These calculated values have been blurred a little, so none is exact

{"formula": "MoS2", "sg": "P63/mmc", "case": "vanadium migration by the interstitial mechanism, bulk 2H, charge +2, unpaired electrons: 3", "xc": "approximate r2SCAN", "remark": "r2SCAN's barrier changed by -0.14 eV from the smaller supercell to the larger, so it may not be converged in the cell's size", "migration barrier (within the (0 0 1) plane) [eV]": 1.62}
{"formula": "polar orthorhombic HfO2", "case": "magnesium hopping between interstitial positions, q=+2", "xc": "approximate r2SCAN", "migration barrier (along [0 0 1]) [eV]": 2.5}
{"formula": "zircon-type ZrSiO4", "case": "iron hopping between interstitial positions, q=+3, unpaired electrons: 5", "xc": "approximate HSE06", "migration barrier (along [0 0 1]) [eV]": 0.72}
{"formula": "WC-type TaN", "case": "vacancy-mediated germanium diffusion on the tantalum sublattice", "xc": "approximate r2SCAN", "migration barrier (within the (0 0 1) plane) [eV]": 2.88}
{"formula": "zinc-blende GaAs", "case": "vacancy-mediated selenium diffusion on the arsenic sublattice, q=-2", "xc": "approximate HSE06", "migration barrier (in all three dimensions) [eV]": 3.19}
{"formula": "rhombohedral LiTaO3", "case": "ruthenium hopping between interstitial positions, q=+4, unpaired electrons: 2", "xc": "approximate r2SCAN", "remark": "In r2SCAN the search met a form with two or more host atoms on other elements' sites, 1.9 eV under the path's top", "migration barrier (in all three dimensions) [eV]": 2.55}
{"formula": "AlAs", "sg": "F-43m", "case": "Ca migration by the vacancy mechanism, zinc-blende, on Al's site, paired with a vacancy of Al, charge -4", "xc": "approximate r2SCAN", "remark": "The guest and the vacancy have formal charges of one sign, so they may repel, and be kept together only by the definition; In r2SCAN a form with the empty site further from the guest, or the host further rearranged, lies up to 0.1 eV below the lowest compact form; The r2SCAN search in 216 sites also met a path whose top is at only about 1.5 eV", "migration barrier (in all three dimensions) [eV]": 2.15}
{"formula": "garnet Y3Al5O12", "case": "sodium hopping between interstitial positions, q=+1", "xc": "approximate r2SCAN", "migration barrier (along [1 -1 1]) [eV]": 0.47}
{"formula": "zinc-blende CdTe", "case": "bromine hopping between interstitial positions, q=-1", "xc": "approximate HSE06", "migration barrier (in all three dimensions) [eV]": 1.08}
{"formula": "ordered ferroelectric Hf0.5Zr0.5O2", "case": "bromine hopping between interstitial positions, q=-1", "xc": "approximate r2SCAN", "remark": "In r2SCAN a form with the displaced host atom further from the guest, or the host further rearranged, lies up to 0.6 eV below the lowest compact form", "migration barrier (along [1 0 0]) [eV]": 1.4}